formula  theory  remark  result
GaAs1−xSbx (x = 0.4375)/InAs1−xPx (x = 0.75) heterojunction grown on GaSb(001)  ML-HSE06 with spin–orbit coupling  this method failed a lab check  Ec(InAs0.25P0.75) - Ec(GaAs0.5625Sb0.4375) 0.0 eV
ZnO/MgxZn1−xO (x = 0.1875) heterojunction grown on Mg0.0625Zn0.9375O(0001)  ML-HSE06 with spin–orbit coupling  this method failed a lab check  Ec(Mg0.1875Zn0.8125O) - Ec(ZnO) 0.2 eV
Si1−xGex (x = 0.875)/Si1−xGex (x = 0.09375) heterojunction grown on Si0.9375Sn0.0625(001)  ML-HSE06 with spin–orbit coupling  this method failed a lab check  Ec(Si0.90625Ge0.09375) - Ec(Si0.125Ge0.875) -0.5 eV
In0.375Al0.0625Ga0.5625As/Al0.4375Ga0.5625P0.1875Sb0.8125 heterojunction grown on InP(001)  ML-HSE06 with spin–orbit coupling  this method failed a lab check  Ec(Al0.4375Ga0.5625P0.1875Sb0.8125) - Ec(In0.375Al0.0625Ga0.5625As) 0.8 eV
In0.375Ga0.625As0.8125Sb0.1875/GaAs1−xSbx (x = 0.1875) heterojunction grown on In0.25Al0.75As(001)  ML-HSE06 with spin–orbit coupling  this method failed a lab check  Ec(GaAs0.8125Sb0.1875) - Ec(In0.375Ga0.625As0.8125Sb0.1875) 0.2 eV
In0.5625Ga0.4375As/AlSb on AlSb(001)  ML-HSE06 with spin–orbit coupling  this method failed a lab check  Ec(AlSb) - Ec(In0.5625Ga0.4375As) 1.4 eV
Si1−xGex (x = 0.84375)/Si1−xGex (x = 0.25) heterojunction grown on Ge(001)  ML-HSE06 with spin–orbit coupling  this method failed a lab check  Ec(Si0.75Ge0.25) - Ec(Si0.15625Ge0.84375) -0.6 eV
In0.1875Al0.375Ga0.4375N/AlN heterojunction grown on Mg0.0625Zn0.9375O(0001)  ML-HSE06 with spin–orbit coupling  this method failed a lab check  Ec(AlN) - Ec(In0.1875Al0.375Ga0.4375N) 1.4 eV
AlAs1−xSbx (x = 0.5625)/InP heterojunction grown on GaSb(001)  ML-HSE06 with spin–orbit coupling  this method failed a lab check  Ec(InP) - Ec(AlAs0.4375Sb0.5625) -0.7 eV
AlAs1−xSbx (x = 0.6875)/Zn0.4375Cd0.125Mg0.4375Se heterojunction grown on InP(001)  ML-HSE06 with spin–orbit coupling  this method failed a lab check  Ec(Zn0.4375Cd0.125Mg0.4375Se) - Ec(AlAs0.3125Sb0.6875) -0.4 eV
Si1−xGex (x = 0.90625)/Ge1−xSix (x = 0.0625) heterojunction grown on GaAs(001)  ML-HSE06 with spin–orbit coupling  this method failed a lab check  Ec(Ge0.9375Si0.0625) - Ec(Si0.09375Ge0.90625) 0.0 eV
ZnxMg1−xSe (x = 0.1875)/GaAs1−xPx (x = 0.8125) heterojunction grown on GaAs(001)  ML-HSE06 with spin–orbit coupling  this method failed a lab check  Ec(GaAs0.1875P0.8125) - Ec(Zn0.1875Mg0.8125Se) -0.2 eV
InxAl1−xSb (x = 0.8125)/InxAl1−xSb (x = 0.1875) heterojunction grown on InSb(001)  ML-HSE06 with spin–orbit coupling  this method failed a lab check  Ec(In0.1875Al0.8125Sb) - Ec(In0.8125Al0.1875Sb) 0.5 eV
ZnSe/InAs1−xSbx (x = 0.125) heterojunction grown on ZnTe(001)  ML-HSE06 with spin–orbit coupling  this method failed a lab check  Ec(InAs0.875Sb0.125) - Ec(ZnSe) -0.7 eV
GaAs1−xPx (x = 0.0625)/Si0.71875Ge0.25Sn0.03125 heterojunction grown on GaAs(110)  ML-HSE06 with spin–orbit coupling  this method failed a lab check  Ec(Si0.71875Ge0.25Sn0.03125) - Ec(GaAs0.9375P0.0625) -0.3 eV
InxGa1−xAs (x = 0.375)/GaAs heterojunction grown on Ge(110)  ML-HSE06 with spin–orbit coupling  this method failed a lab check  Ec(GaAs) - Ec(In0.375Ga0.625As) 0.3 eV
In0.8125Ga0.1875As0.0625P0.9375/In0.75Al0.25As0.125P0.875 heterojunction grown on In0.375Ga0.625As(001)  ML-HSE06 with spin–orbit coupling  this method failed a lab check  Ec(In0.75Al0.25As0.125P0.875) - Ec(In0.8125Ga0.1875As0.0625P0.9375) 0.3 eV
In0.0625Al0.25Ga0.6875As/ZnSe1−xTex (x = 0.3125) heterojunction grown on GaAs(110)  ML-HSE06 with spin–orbit coupling  this method failed a lab check  Ec(ZnSe0.6875Te0.3125) - Ec(In0.0625Al0.25Ga0.6875As) 0.0 eV
In0.625Ga0.375As0.125P0.875/In0.5Al0.3125Ga0.1875As0.8125P0.1875 on InP(001)  ML-HSE06 with spin–orbit coupling  this method failed a lab check  Ec(In0.5Al0.3125Ga0.1875As0.8125P0.1875) - Ec(In0.625Ga0.375As0.125P0.875) 0.0 eV
ZnxCd1−xS (x = 0.8125)/AlAs1−xPx (x = 0.9375) heterojunction grown on GaAs(001)  ML-HSE06 with spin–orbit coupling  this method failed a lab check  Ec(AlAs0.0625P0.9375) - Ec(Zn0.8125Cd0.1875S) -0.2 eV
AlxGa1−xSb (x = 0.125)/AlAs1−xSbx (x = 0.75) heterojunction grown on InP(001)  ML-HSE06 with spin–orbit coupling  this method failed a lab check  Ec(AlAs0.25Sb0.75) - Ec(Al0.125Ga0.875Sb) -0.1 eV
InxGa1−xAs (x = 0.4375)/AlAs1−xPx (x = 0.1875) heterojunction grown on GaP(001)  ML-HSE06 with spin–orbit coupling  this method failed a lab check  Ec(AlAs0.8125P0.1875) - Ec(In0.4375Ga0.5625As) 0.0 eV
In0.3125Al0.6875As0.0625P0.9375/AlxGa1−xAs (x = 0.125) heterojunction grown on InAs(001)  ML-HSE06 with spin–orbit coupling  this method failed a lab check  Ec(Al0.125Ga0.875As) - Ec(In0.3125Al0.6875As0.0625P0.9375) -0.3 eV
CdS1−xTex (x = 0.25)/GaAs1−xSbx (x = 0.5) heterojunction grown on InP(001)  ML-HSE06 with spin–orbit coupling  this method failed a lab check  Ec(GaAs0.5Sb0.5) - Ec(CdS0.75Te0.25) 0.4 eV
In0.3125Ga0.6875As0.4375P0.5625/In0.3125Al0.4375Ga0.25As0.625P0.375 heterojunction grown on Hg0.25Mg0.75S(110)  ML-HSE06 with spin–orbit coupling  this method failed a lab check  Ec(In0.3125Al0.4375Ga0.25As0.625P0.375) - Ec(In0.3125Ga0.6875As0.4375P0.5625) 0.4 eV
In0.1875Al0.1875Ga0.625As0.5Sb0.5/CdS1−xSex (x = 0.25) heterojunction grown on GaAs(001)  ML-HSE06 with spin–orbit coupling  this method failed a lab check  Ec(CdS0.75Se0.25) - Ec(In0.1875Al0.1875Ga0.625As0.5Sb0.5) -0.8 eV
Si1−xGex (x = 0.03125)/Si1−xGex (x = 0.1875) heterojunction grown on Ge(001)  ML-HSE06 with spin–orbit coupling  this method failed a lab check  Ec(Si0.8125Ge0.1875) - Ec(Si0.96875Ge0.03125) 0.1 eV
InAs1−xPx (x = 0.8125)/In0.375Al0.25Ga0.375P0.75Sb0.25 heterojunction grown on InP(001)  ML-HSE06 with spin–orbit coupling  this method failed a lab check  Ec(In0.375Al0.25Ga0.375P0.75Sb0.25) - Ec(InAs0.1875P0.8125) 0.5 eV
Ge/InP heterojunction grown on Si(001)  ML-HSE06 with spin–orbit coupling  this method failed a lab check  Ec(InP) - Ec(Ge) -0.2 eV
In0.625Ga0.375As0.8125P0.1875/In0.1875Al0.5625Ga0.25As heterojunction grown on AlAs0.75Sb0.25(001)  ML-HSE06 with spin–orbit coupling  this method failed a lab check  Ec(In0.1875Al0.5625Ga0.25As) - Ec(In0.625Ga0.375As0.8125P0.1875) 0.7 eV
In0.375Al0.1875Ga0.4375As/InxAl1−xP (x = 0.5) heterojunction grown on GaAs(001)  ML-HSE06 with spin–orbit coupling  this method failed a lab check  Ec(In0.5Al0.5P) - Ec(In0.375Al0.1875Ga0.4375As) 0.2 eV
Zn0.4375Cd0.5625Se/Cd0.5625Mg0.4375S0.3125Se0.6875 on InP(110)  ML-HSE06 with spin–orbit coupling  this method failed a lab check  Ec(Cd0.5625Mg0.4375S0.3125Se0.6875) - Ec(Zn0.4375Cd0.5625Se) 0.3 eV